Machine-learning estimates, not calculations

With estimated HSE06, we obtain for Ba on the Hf sublattice immediately neighbouring Br at a site normally held by O in monoclinic HfO2 (remark: shallow levels aren't counted) a transition level above valence band (-1/-3) of 5.47 eV.
Calculations on the nearest-neighbour pair of one Be atom in an interstitial position and one Ni atom in an interstitial position in bixbyite Y2O3 with surrogate HSE06 yield an association energy for Be_i(+2) + Ni_i(0) → Be_i–Ni_i(+2) of 0.26 eV.
With surrogate HSE06, we obtain for Mg on Al's site next to W on Al's site in α-Al2O3 a binding energy of the +1 complex of 0.92 eV.
Calculations on Zn substituting for Si immediately neighbouring substitutional Sc on the Si site in 4H-SiC with ML-HSE06 yield a binding energy (Fermi level at the conduction band's bottom) of -0.9 eV.